Neural-network predictions for materials that may not exist.

## Zr$_{6}$Si$_{2}$O$_{15}$ (Cm), neutral oxygen vacancy (VO), O-rich limit
ML-r2SCAN results
energy of formation: 5.88 eV

## Y$_{2}$Cu$_{3}$Si$_{5}$ (Ibam), neutral copper vacancy (VCu), Cu-rich limit
ML-r2SCAN results
energy of formation: 0.75 eV

## ZrTaO$_{4}$ (C2/m), neutral oxygen vacancy (VO), O-rich limit
ML-r2SCAN results
energy of formation: 6.12 eV

## Zn3InAlN4 (Pnma), neutral N vacancy, N-rich
ML-r2SCAN results
energy of formation: 1.11 eV

## Th$_{3}$Mg$_{7}$Co (P6$_{3}$/mmc), neutral cobalt vacancy (VCo), Co-rich limit
ML-r2SCAN results
energy of formation: 0.97 eV

## CaCuP (Pnma), neutral copper vacancy (VCu), Cu-rich limit
ML-r2SCAN results
energy of formation: 0.07 eV

## Mg$_{3}$Sc$_{2}$O$_{7}$ (Cmc2$_{1}$), neutral scandium vacancy (VSc), Sc-rich limit
ML-r2SCAN+U results
energy of formation: 13.40 eV

## Cs$_{9}$In$_{5}$Si$_{7}$O$_{26}$ (R3), neutral cesium vacancy (VCs), Cs-rich limit
ML-r2SCAN results
energy of formation: 4.32 eV

## Y$_{2}$Sc$_{3}$SnS$_{8}$ (R$\bar{3}$m), neutral sulfur vacancy (VS), S-rich limit
ML-r2SCAN results
energy of formation: 3.56 eV

## V$_{3}$Ni$_{46}$Ge$_{15}$ (Im$\bar{3}$m), neutral nickel vacancy (Vac$_{Ni}$), Ni-rich limit
ML-r2SCAN results
energy of formation: 0.16 eV

## ordered TlMn$_{6}$Hg$_{2}$Ga$_{0.5}$Al$_{0.5}$Se$_{9}$ (P1), neutral mercury vacancy (VHg), Hg-rich limit
ML-r2SCAN results
energy of formation: 0.42 eV

## YB4 (P4/mbm), neutral B vacancy, B-rich
ML-r2SCAN results
energy of formation: 2.84 eV

## ZnCoNiPt (P4/mmm), neutral Co vacancy, Co-rich
ML-r2SCAN results
energy of formation: 1.15 eV

## ZrCoAl (Pnma), neutral Al vacancy, Al-rich
ML-r2SCAN results
energy of formation: 2.94 eV

## Ca$_{2}$Zr$_{3}$F$_{8}$ (C2/m), neutral fluorine vacancy (VF), F-rich limit
ML-r2SCAN+U results
energy of formation: 6.06 eV

## Pb$_{2}$WO$_{2}$(PO$_{4}$)$_{2}$ (P$\bar{1}$), neutral oxygen vacancy (VO), O-rich limit
ML-r2SCAN results
energy of formation: 4.26 eV

## CsRu$_{2}$O$_{6}$ (P$\bar{3}$1m), neutral oxygen vacancy (VO), O-rich limit
ML-r2SCAN results
energy of formation: 1.69 eV

## Zr26SnO54 (R-3m), neutral O vacancy, O-rich
ML-r2SCAN+U results
energy of formation: 3.96 eV

## Ca9NiAg7Bi7 (F-43m), neutral Bi vacancy, Bi-rich
ML-r2SCAN+rVV10 results
energy of formation: 2.90 eV

## CoNi$_{2}$ (C2/c), neutral nickel vacancy (VNi), Ni-rich limit
ML-r2SCAN results
energy of formation: 1.68 eV

## Ag2SiTe3 (Cmc21), neutral Ag vacancy, Ag-rich
ML-r2SCAN+rVV10 results
energy of formation: 0.19 eV

## Mg$_{2}$Ta$_{3}$Re$_{2}$C$_{2}$ (P4$_{1}$32), neutral rhenium vacancy (VRe), Re-rich limit
ML-r2SCAN results
energy of formation: 2.61 eV

## Sc3AcO7 (P-1), neutral Sc vacancy, Sc-rich
ML-r2SCAN results
energy of formation: 12.75 eV

## Sc$_{5}$P$_{3}$ (P6$_{3}$/mcm), neutral phosphorus vacancy (VP), P-rich limit
ML-r2SCAN results
energy of formation: 4.42 eV